K3Fe2F9 (P6_3/mmc) by ML-r2SCAN with spin–orbit coupling => conduction spin splitting coefficient α 0.0000 eV Å
PrY3Ti2Al2Zn2 (P4/mmm) by ML-r2SCAN meta-GGA (remark: 4f moments left out) => net magnetic moment 0.001 μB/atom